ML-DFT-r2SCAN gives Ni2Nb2Pb3 in C2/m, #12 a worst-axis resistivity scaling figure of merit ρ0 × λ of 43.0 ×10⁻¹⁶ Ω m².
ML-DFT-r2SCAN predicts that Au6Fe2Ru in C2/m, #12 has a worst-axis resistivity scaling figure of merit ρ0 × λ of 21.8 ×10⁻¹⁶ Ω m².
ML-DFT-r2SCAN predicts that SnIn2N2 in P63/mmc, #194 has a worst-axis resistivity scaling figure of merit ρ0 × λ of 53 ×10⁻¹⁶ Ω m².
ML-DFT-r2SCAN predicts that Pt5Pd2Mg in I4/mmm, #139 has a worst-axis resistivity scaling figure of merit ρ0 × λ of 15.2 ×10⁻¹⁶ Ω m².
ML-DFT-r2SCAN predicts that CoTa9B6 in I4/m, #87 has a worst-axis resistivity scaling figure of merit ρ0 × λ of 27.1 ×10⁻¹⁶ Ω m².
ML-DFT-r2SCAN gives MnCrAs2 in P-3m1, #164 a worst-axis resistivity scaling figure of merit ρ0 × λ of 19.8 ×10⁻¹⁶ Ω m².
ML-DFT-r2SCAN predicts that GdLaGeO in P4/nmm, #129 has a worst-axis resistivity scaling figure of merit ρ0 × λ of 288 ×10⁻¹⁶ Ω m².
ML-DFT-r2SCAN predicts that Hf4Ta12SiAs4Pd3C8 in P-6m2 has a worst-axis resistivity scaling figure of merit ρ0 × λ of 51 ×10⁻¹⁶ Ω m².
ML-DFT-r2SCAN predicts that Ba2Zn3Si3GePd in P-4m2, #115 has a worst-axis resistivity scaling figure of merit ρ0 × λ of 51 ×10⁻¹⁶ Ω m².
ML-DFT-r2SCAN gives Zn2AuCu in P4/mmm, #123 a worst-axis resistivity scaling figure of merit ρ0 × λ of 8.6 ×10⁻¹⁶ Ω m².
ML-DFT-r2SCAN gives Rh6MnTa5 in P2/m, #10 a worst-axis resistivity scaling figure of merit ρ0 × λ of 19.9 ×10⁻¹⁶ Ω m².
ML-DFT-r2SCAN predicts that Ga8Pd4La in I4/mmm, #139 has a worst-axis resistivity scaling figure of merit ρ0 × λ of 20.4 ×10⁻¹⁶ Ω m².